{"compound": "La4TeSn8", "space_group": "Pmm2, No. 25", "method": "ML-r²SCAN", "formation energy [eV/atom]": -0.77}
{"compound": "LiNiSbO4", "space_group": "P4122, No. 91", "method": "ML-r²SCAN+U", "formation energy [eV/atom]": -1.77}
{"compound": "SrZnGa2S5 (strontium zinc gallium sulfide)", "space_group": "P1, No. 1", "method": "ML-r²SCAN", "formation energy [eV/atom]": -1.23}
{"compound": "Al7Ga2Si3N13", "space_group": "C2, No. 5", "method": "ML-r²SCAN", "formation energy [eV/atom]": -1.36}
{"compound": "PbPdTeO6", "space_group": "P-1, No. 2", "method": "ML-r²SCAN", "formation energy [eV/atom]": -0.97}
{"compound": "Li2Mo4O13 (lithium tetramolybdate)", "space_group": "P-1, No. 2", "method": "ML-r²SCAN", "formation energy [eV/atom]": -2.13}
{"compound": "Pt28Ga", "space_group": "I-43m", "method": "ML-r²SCAN", "formation energy [eV/atom]": -0.01}
{"compound": "RbCu(SO4)2", "space_group": "P-1, No. 2", "method": "ML-r²SCAN", "formation energy [eV/atom]": -1.40}
{"compound": "Ba5SrCa2", "space_group": "Pmc21", "method": "ML-r²SCAN", "formation energy [eV/atom]": 0.02}
{"compound": "Zr2FeRhN2 (zirconium iron rhodium nitride)", "space_group": "P-3m1, No. 164", "method": "ML-r²SCAN", "formation energy [eV/atom]": -1.13}
{"compound": "Mn8V3Bi9O48 (manganese vanadium bismuth oxide)", "space_group": "P-1, No. 2", "method": "ML-r²SCAN+U+rVV10", "formation energy [eV/atom]": -1.47}
{"compound": "Mn5Pt2Se12 (manganese platinum selenide)", "space_group": "I41/amd, No. 141", "method": "ML-r²SCAN", "formation energy [eV/atom]": -0.59}
{"compound": "Ga2Se5 (gallium selenide)", "space_group": "P21212, No. 18", "method": "ML-r²SCANh", "formation energy [eV/atom]": -0.51}
{"compound": "Ba7Ca16CdF48 (barium calcium cadmium fluoride)", "space_group": "P31m, No. 157", "method": "ML-r²SCAN0", "formation energy [eV/atom]": -3.92}
{"compound": "TiSbTe", "space_group": "Immm, No. 71", "method": "ML-r²SCAN", "formation energy [eV/atom]": -0.61}
{"compound": "Cu2Te3 (copper telluride)", "space_group": "R-3m, No. 166", "method": "ML-r²SCAN+rVV10", "formation energy [eV/atom]": 0.00}
{"compound": "B7H18Se2", "space_group": "Cmc21, No. 36", "method": "ML-r²SCAN+rVV10", "formation energy [eV/atom]": -0.12}
{"compound": "SrAu2Al2 intermetallic", "space_group": "P4/nmm, No. 129", "method": "ML-r²SCAN", "formation energy [eV/atom]": -0.70}
{"compound": "CsMg(BF4)3", "space_group": "R3c, No. 161", "method": "ML-r²SCAN", "formation energy [eV/atom]": -3.31}
{"compound": "NaBO2 (sodium metaborate)", "space_group": "R-3m, No. 166", "method": "ML-r²SCAN+rVV10", "formation energy [eV/atom]": -2.41}
{"compound": "Mg3Zn2Al9 intermetallic", "space_group": "P3m1, No. 156", "method": "ML-r²SCAN", "formation energy [eV/atom]": 0.04}
{"compound": "YBi6PS12", "space_group": "P21/m", "method": "ML-r²SCAN+rVV10", "formation energy [eV/atom]": -0.62}
{"compound": "La2Pd6P3 (lanthanum palladium phosphide)", "space_group": "P-62m, No. 189", "method": "ML-PBEsol", "formation energy [eV/atom]": -0.96}
{"compound": "SrV2O5 (strontium vanadium oxide)", "space_group": "Pmmn, No. 59", "method": "ML-r²SCAN", "formation energy [eV/atom]": -2.91}